Values estimated by a neural network for possibly hypothetical materials (not calculations):

Task: estimate the ML-r2SCAN+rVV10 result for the strontium aluminum nitride Sr3Al3N5 (P-1, no. 2).
Answer: shear modulus 59 GPa

Task: estimate the ML-r2SCAN+rVV10 result for Ag2 Se4 Si1 Zn1 (Pmn21, no. 31).
Answer: formation energy -0.42 eV per atom

Task: estimate the ML-r2SCAN+rVV10 result for C6H16Cl6N4O4Re (P-1, no. 2).
Answer: estimated band gap 1.92 eV

Task: estimate the ML-r2SCAN result for Sc3RuC4 on Ge(111).
Answer: interface energy 0.04 J/m²